ZnSiN2(110) surface (Pna21), from the bulk band edges
functional: ML-DFT (r2SCAN)
VBM depth below vacuum: 6.60 eV

GaAs0.375Sb0.625/Zn0.375Cd0.1875Mg0.4375S0.6875Se0.3125, pseudomorphic on InP(001)
functional: ML-HSE06 + SOC
remark: this method failed a lab check
Ec(second layer) - Ec(first layer): 0.11 eV

Ge2W2Mo3Se4Po6S2 (P3)
functional: ML-hybrid DFT (HSE06)
predicted band-gap energy: 0.73 eV

Nb2Ir2GaSb (I-42d), tungsten substitutional on antimony (W_{Sb})
functional: ML-r2SCAN with HSE06 band edges
remark: further charges may be stable
(-/0) defect level above the top of the valence band: 0.75 eV

MgZn2Al2Te6 (C2)
functional: ML-r2SCAN+rVV10
heat of formation: -0.61 eV atom⁻¹

ZrGa3(112) surface (I4/mmm)
functional: an ML model of the study of adsorption in HSE06 (starting from r2SCAN's structures)
H adsorption energy (HSE06): -0.28 eV

Nb3Be/Al2O3 interface
functional: ML-DFT (r2SCAN)
remark: a learned potential made the glass; this method failed a lab check
effective work function: 3.89 eV

amorphous Mo71Si29 oxide
functional: ML-r2SCAN+rVV10
remark: a learned potential made the glass
energy of formation ΔEf: -2.41 eV atom⁻¹